Machine-learning estimates, not calculations

monoclinic ZrO2, Ge substituting for Zr directly beside one Si atom in place of a host Zr atom by ML-HSE06 (remark: shallow levels aren't counted) => 0/-2 level relative to the VBM 3.73 eV
HfSiO4 (space group I41/amd), complex of an aluminum atom occupying a hafnium site and a C_i interstitial by ML-estimated HSE06 (remark: shallow levels aren't counted) => transition level for +1/0 relative to the VBM 3.69 eV
monoclinic HfO2 (space group P21/c), complex of Mo in place of one Hf atom and substitutional P on the Hf sublattice by ML-HSE06 (remark: shallow levels aren't counted) => transition level for -2/-3 relative to the VBM 5.04 eV
wurtzite AlN, Li_i interstitial next to interstitial N by ML-predicted HSE06 (remark: shallow levels aren't counted) => transition level above valence band (+2/+1) 1.23 eV
GaN (space group P63mc), interstitially diffusing Co carrying total charge 0, wurtzite by surrogate HSE06 => rate-limiting migration barrier 0.74 eV
4H-SiC, single C atom replacing Si and the Cu_i defect side by side by ML-estimated HSE06 (remark: shallow levels aren't counted) => transition level above valence band (0/-1) 2.71 eV
fluorite CaF2, Y-on-Ca substitution as a nearest neighbour of the Nb_Ca substitutional defect by surrogate HSE06 (remark: shallow levels aren't counted) => 0/-1 level relative to the VBM 8.73 eV
beta-Ga2O3, Mg on Ga's site next to P on Ga's site by surrogate HSE06 => pair binding energy (Mg_Ga(-1) + P_Ga(0) → Mg_Ga–P_Ga(-1)) 0.25 eV
rock-salt MgO, O at a Mg site paired with a F atom at an interstitial site by estimated HSE06 (remark: shallow levels aren't counted) => energy of the +2/+1 transition below the conduction band bottom 6.46 eV
α-Al2O3, first-neighbour pair formed by Mg at a site normally held by Al and Fe on the Al sublattice by ML-estimated HSE06 => binding energy (positive if they attract) (Fe_Al(-1) + Mg_Al(-1) → Fe_Al–Mg_Al(-2)) -0.41 eV
YF3 (space group Pnma), Fe migration by the interstitial mechanism, orthorhombic, charge +1 by ML-estimated r2SCAN => long-range migration barrier 1.08 eV
hexagonal BN, N on B's site next to P on N's site by ML-estimated HSE06 => neutral binding energy 2.86 eV
Si (space group Fd-3m), W migration by the vacancy mechanism, diamond-cubic, on Si's site, paired with a vacancy of Si, charge -2 by ML-estimated r2SCAN => kinetic barrier to long-range diffusion 2.03 eV
bixbyite In2O3 (space group Ia-3), Ga_In-Li_In pair by ML-predicted HSE06 (remark: shallow levels aren't counted) => location of ε(-1/-2) above the valence band edge 1.43 eV
Hf0.5Zr0.5O2 in hafnia's polar orthorhombic form, with Hf and Zr in alternate (001) planes, W at a Zr site beside Fe replacing a Zr atom by estimated HSE06 => charge-conserving binding energy for Fe_Zr(-1) + W_Zr(+2) → Fe_Zr–W_Zr(+1) 0.43 eV
rutile SnO2, C replacing an O atom next to Mo substituting for Sn by ML-HSE06 => binding energy for E_F pinned at mid-gap -0.72 eV